Estimates for ideal, clean interfaces

At the surrogate r2SCAN+rVV10 level, Ca3SnO (110) [Pm-3m] on top of Ca3PN (110) [Pm-3m] shows an ideal work of separation of 2 J/m2.

At the surrogate r2SCAN+rVV10 level, the CaWO4 (001)–Ni (111) interface (remark: this method failed a lab check: a work of adhesion's change between two substrates) shows an ideal work of separation of 0.9 J/m2.

According to surrogate r2SCAN+rVV10, ScAs (100) [Fm-3m] on top of Be (0001) [P6_3/mmc] has an ideal work of separation of 1.3 J/m2.

According to surrogate r2SCAN+rVV10, P63/mmc Nb4AlC3(0001) on F-43m ZnSe(111)B (remark: this method failed a lab check: work of separation) has an ideal work of separation of 2.8 J/m2.

According to surrogate r2SCAN+rVV10, Gd2BiO2 (101) [I4/mmm] on top of Os (0001) [P6_3/mmc] has an ideal work of separation of 2.2 J/m2.

At the surrogate r2SCAN+rVV10 level, Rh2P (111) [Fm-3m] on top of ZrSiO4 (100) [I4_1/amd] (remark: this method failed a lab check: work of separation) shows an ideal work of separation of 0.8 J/m2.

At the surrogate r2SCAN+rVV10 level, Ta2Si (101) [I4/mcm] on top of Pt (100) [Fm-3m] shows an ideal work of separation of 5.6 J/m2.

At the surrogate r2SCAN+rVV10 level, Pd2Si (10-10) [P-62m] on top of Fe (110) [Im-3m] shows an ideal work of separation of 3.8 J/m2.

At the surrogate r2SCAN+rVV10 level, Zr3AlN (001) [Cmcm] on top of SrZrO3 (001) [Pnma] (remark: this method failed a lab check: work of separation) shows an ideal work of separation of 2 J/m2.

According to surrogate r2SCAN+rVV10, TaAs2 (10-1) [C2/m] on top of YZn (111) [Pm-3m] has an ideal work of separation of 2.7 J/m2.

At the surrogate r2SCAN+rVV10 level, Fm-3m Cu(111) on P63/mcm Y5Si3(10-10) shows an ideal work of separation of 2.9 J/m2.

At the surrogate r2SCAN+rVV10 level, Pd3Sn (110) [Pm-3m] on top of TiSi2 (111) [Fddd] shows an ideal work of separation of 3.7 J/m2.

At the surrogate r2SCAN+rVV10 level, Fm-3m CaF2(110) on P4/nmm LaCuOS(001) shows an ideal work of separation of 0.6 J/m2.

At the surrogate r2SCAN+rVV10 level, Ca4Sb2O (001) [I4/mmm] on top of SrIn2O4 (001) [Pnma] shows an ideal work of separation of 1 J/m2.

At the surrogate r2SCAN+rVV10 level, Zr5Te6 (10-10) [P-3m1] on top of Cu3AsS4 (010) [Pmn2_1] (remark: this method failed a lab check: work of separation) shows an ideal work of separation of 1 J/m2.

According to surrogate r2SCAN+rVV10, the NiSi (011)–Ca (001) interface (remark: this method has passed no lab check, and failed one on pairs that react) has an ideal work of separation of 2.4 J/m2.

At the surrogate r2SCAN+rVV10 level, P63/mmc Hf2S(0001) on P-3m1 Ag2BaS2(0001) (remark: this method failed a lab check: work of separation) shows an ideal work of separation of 2.2 J/m2.

At the surrogate r2SCAN+rVV10 level, P3121 BaZnO2(10-10) on I41/amd ScPO4(100) shows an ideal work of separation of 1.5 J/m2.

At the surrogate r2SCAN+rVV10 level, Ru (10-11) [P6_3/mmc] on top of Ba3P2O8 (0001) [R-3m] (remark: this method failed a lab check: work of separation) shows an ideal work of separation of 0.8 J/m2.

According to surrogate r2SCAN+rVV10, YCu5 (0001) [P6/mmm] on top of PbSe (100) [Fm-3m] (remark: this method failed a lab check: work of separation) has an ideal work of separation of 1.8 J/m2.

According to surrogate r2SCAN+rVV10, AlF3 (0001) [R-3c] on top of IrF3 (0001) [R-3c] has an ideal work of separation of 0.8 J/m2.

According to surrogate r2SCAN+rVV10, K (100) [Im-3m] on top of ZnGeP2 (100) [I-42d] (remark: this method failed a lab check: work of separation) has an ideal work of separation of 1.2 J/m2.

At the surrogate r2SCAN+rVV10 level, the YB6 (111)–Ga (010) interface (remark: this method has passed no lab check, and failed one on pairs that react) shows an ideal work of separation of 1.2 J/m2.

According to surrogate r2SCAN+rVV10, Co (100) [Fm-3m] on top of Ba2ZrO4 (001) [I4/mmm] (remark: this method failed a lab check: work of separation) has an ideal work of separation of 0.7 J/m2.

At the surrogate r2SCAN+rVV10 level, TiIr3 (110) [Pm-3m] on top of HfRu (110) [Pm-3m] shows an ideal work of separation of 5.1 J/m2.

According to surrogate r2SCAN+rVV10, LuIr2 (111) [Fd-3m] on top of BaAgP (0001) [P6_3/mmc] (remark: this method failed a lab check: work of separation) has an ideal work of separation of 1.3 J/m2.

According to surrogate r2SCAN+rVV10, SrPd2 (100) [Fd-3m] on top of ScF3 (110) [Pm-3m] (remark: this method failed a lab check: work of separation) has an ideal work of separation of 0.7 J/m2.

At the surrogate r2SCAN+rVV10 level, Ga2O3 (100) [C2/m] on top of InI (010) [Cmcm] shows an ideal work of separation of 0.4 J/m2.

At the surrogate r2SCAN+rVV10 level, the Mo5Si3 (101)–Ir (001) interface (remark: this method has passed no lab check, and failed one on pairs that react) shows an ideal work of separation of 5.5 J/m2.

According to surrogate r2SCAN+rVV10, RuO2 (110) [P4_2/mnm] on top of YP (100) [Fm-3m] has an ideal work of separation of 1.8 J/m2.

According to surrogate r2SCAN+rVV10, Fm-3m Cs2GeF6(110) on Pm-3m LaAlO3(110) has an ideal work of separation of 0.6 J/m2.

According to surrogate r2SCAN+rVV10, Fm-3m TbTe(100) on P4/nmm PrSF(001) (remark: this method failed a lab check: work of separation) has an ideal work of separation of 0.7 J/m2.